Estimates from a network trained on simulations for possibly hypothetical materials.

crystal & symmetry & system & functional & result \\
\hline
Fr2 O4 Ta1 Tl1 & Imm2 & - & ML-DFT (r2SCAN) & mean lattice thermal conductivity with one isotope of each element at 300 K by the Boltzmann equation in r2SCAN 0.62 W/(m K) \\
Cd1 In1 O5 Y1 Zn1 & R3m & - & ML-DFT (r2SCAN) & mean lattice thermal conductivity with one isotope of each element at 300 K by the Boltzmann equation in r2SCAN 11.8 W/(m K) \\
CsLuO2 & R-3m & at 300 K & ML-r²SCAN+rVV10 & isotopically pure lattice thermal conductivity 8.0 W/(m K) \\
Ca2 F2 Se1 & I4/mmm & at T = 300 K & ML-DFT (r2SCAN) & isotopically pure lattice thermal conductivity 5.3 W/(m K) \\
As1 Cs1 O8 P2 & P$\bar{3}$ & at T = 300 K & ML-DFT (r2SCAN) & isotopically pure lattice thermal conductivity 2.95 W/(m K) \\
Ba1 O5 Pd1 Pr2 & P4/mbm & - & ML-DFT (r2SCAN) & mean lattice thermal conductivity with one isotope of each element at 300 K by the Boltzmann equation in r2SCAN 2.81 W/(m K) \\
In1 O6 Sn1 Ta1 & P1 & at T = 300 K & ML-DFT (r2SCAN) & isotopically pure lattice thermal conductivity 10.5 W/(m K) \\
Ca5 Cu1 Lu3 O11 & Pbam & at T = 300 K & ML-DFT (r2SCAN) & isotopically pure lattice thermal conductivity 4.5 W/(m K) \\
Ba1 Cd18 Se36 Zn17 & I$\bar{4}$2m & at T = 300 K & ML-DFT (r2SCAN) & isotopically pure lattice thermal conductivity 3.07 W/(m K) \\
NbSe2Br2 & C2/m & at 300 K & ML-r²SCAN+rVV10 & isotopically pure lattice thermal conductivity 3.8 W/(m K) \\
Li1 Mg1 Na1 Se2 & P3m1 & - & ML-DFT (r2SCAN) & mean lattice thermal conductivity with one isotope of each element at 300 K by the Boltzmann equation in r2SCAN 3.3 W/(m K) \\
Si2AgAsS3O3 & P21/c & at 300 K & ML-DFT (r2SCAN) & isotopically pure lattice thermal conductivity 0.88 W/(m K) \\
Fr2 O3 Th1 & Cmcm & - & ML-DFT (r2SCAN) & mean lattice thermal conductivity with one isotope of each element at 300 K by the Boltzmann equation in r2SCAN 1.65 W/(m K) \\
Cu1 S3 Sr1 Y1 & P$\bar{1}$ & at T = 300 K & ML-DFT (r2SCAN) & isotopically pure lattice thermal conductivity 2.27 W/(m K) \\
Cd2AsBr & Pbam & - & ML-r²SCAN+rVV10 & mean lattice thermal conductivity with one isotope of each element at 300 K by the Boltzmann equation in r2SCAN 0.63 W/(m K) \\
K2 Na1 Sb1 & P6$_{3}$/mmc & temperature: 300 & ML-r²SCAN+rVV10 & mean lattice thermal conductivity with one isotope of each element at 300 K by the Boltzmann equation in r2SCAN 1.09 W/(m K) \\
As3 Sb2 Si1 & C2/m & - & ML-r²SCAN+D4 & mean lattice thermal conductivity with one isotope of each element at 300 K by the Boltzmann equation in r2SCAN 7.1 W/(m K) \\
C$_{2}$H$_{7}$N$_{7}$ & Pnma & at T = 300 K & ML-r²SCAN+rVV10 & isotopically pure lattice thermal conductivity 2.15 W/(m K) \\
ordered InSb$_{0.4}$As$_{0.4}$P$_{0.2}$ & Cm & - & ML-DFT (r2SCAN) & mean lattice thermal conductivity with one isotope of each element at 300 K by the Boltzmann equation in r2SCAN 11.5 W/(m K) \\
Ga1 Se3 Tl1 & Cmcm & - & ML-r²SCAN+rVV10 & mean lattice thermal conductivity with one isotope of each element at 300 K by the Boltzmann equation in r2SCAN 0.54 W/(m K) \\
Ag2 Cs2 Rb6 Si3 Te15 & C2/m & - & ML-DFT (r2SCAN) & mean lattice thermal conductivity with one isotope of each element at 300 K by the Boltzmann equation in r2SCAN 0.240 W/(m K) \\
Sr2BiSbO6 & P21/c & at 300 K & ML-r²SCAN+U & isotopically pure lattice thermal conductivity 2.30 W/(m K) \\
Ge1 Na8 O6 & P6$_{3}$cm & - & ML-DFT (r2SCAN) & mean lattice thermal conductivity with one isotope of each element at 300 K by the Boltzmann equation in r2SCAN 3.19 W/(m K) \\
PbDyB3Si3O13 & C2 & temperature: 300 & ML-DFT (r2SCAN) & mean lattice thermal conductivity with one isotope of each element at 300 K by the Boltzmann equation in r2SCAN 2.82 W/(m K) \\
Ag2 Al1 B1 S4 & I$\bar{4}$ & - & ML-r²SCAN+rVV10 & mean lattice thermal conductivity with one isotope of each element at 300 K by the Boltzmann equation in r2SCAN 1.14 W/(m K) \\
K4SrAt6 & P2/m & at 300 K & ML-r²SCAN+rVV10 & isotopically pure lattice thermal conductivity 0.43 W/(m K) \\
K1 O8 Sb1 V2 & R$\bar{3}$ & at T = 300 K & ML-DFT (r2SCAN) & isotopically pure lattice thermal conductivity 1.47 W/(m K) \\
Pb4Sn2TaSbO13 & P21 & temperature: 300 & ML-DFT (r2SCAN) & mean lattice thermal conductivity with one isotope of each element at 300 K by the Boltzmann equation in r2SCAN 1.04 W/(m K) \\
Ag2 Ir2 O22 Sn3 Ti4 & Cc & at T = 300 K & ML-DFT (r2SCAN) & isotopically pure lattice thermal conductivity 4.0 W/(m K) \\
Mg6 O8 Si1 & Fm$\bar{3}$m & at T = 300 K & ML-DFT (r2SCAN) & isotopically pure lattice thermal conductivity 18.0 W/(m K) \\
Ca1 O6 Pd1 Sc2 & R3 & at T = 300 K & ML-DFT (r2SCAN) & isotopically pure lattice thermal conductivity 9.8 W/(m K) \\
Ga2 Pd1 Pt1 Ra1 S6 & Cccm & at T = 300 K & ML-r²SCAN+rVV10 & isotopically pure lattice thermal conductivity 2.50 W/(m K) \\